Estimates for ideal, clean interfaces

Compound & Theory & Remark & Separation work [J/m2] \\
\hline
Pm-3m TmAu(110) on Fm-3m HfB12(110) & ML-predicted r2SCAN+rVV10 & - & 3.51 \\
ZnGeP2(110)/LuNiSb(110) interface & ML-predicted r2SCAN+rVV10 & - & 1.75 \\
YCu5(10-10)/LiPd(10-10) interface & ML-predicted r2SCAN+rVV10 & - & 3.13 \\
ZnSnP2(110)/CaMg2Bi2(0001) interface & ML-predicted r2SCAN+rVV10 & - & 0.99 \\
Nb3Se4(10-10)/PtTe2(0001) interface & ML-predicted r2SCAN+rVV10 & - & 0.89 \\
Ta(100)/ScBO3(10-14) interface & ML-predicted r2SCAN+rVV10 & this method failed a lab check: work of separation & 1.32 \\
Nb3Te(110)/RuAl(110) interface & ML-predicted r2SCAN+rVV10 & - & 4.66 \\
YCo5(10-10)/Zr3O(11-23) interface & ML-predicted r2SCAN+rVV10 & - & 4.95 \\